Estimated by a model fitted to DFT

- In2O3 in Ia-3, Cd hopping via vacancies, bixbyite, on In's site, paired with a vacancy of In, charge -4: ML-estimated r2SCAN migration energy 2.11 eV
- SiC in F-43m, interstitial Cu diffusion, 3C, charge 0: estimated HSE06 diffusion barrier 1.49 eV
- AlN in P63mc, P migration by the interstitial mechanism, wurtzite, charge +3: surrogate r2SCAN migration barrier 1.56 eV
- rutile SnO2, mobile interstitial Fe in the +2 charge state: ML-estimated HSE06 long-range migration barrier 0.57 eV